Learned estimates of DFT results for materials that may not exist:

Compound  Space group  Functional  ε$_{2}$^inter(2 eV)
YS2  P6/mmm  ML-r2SCAN  0.647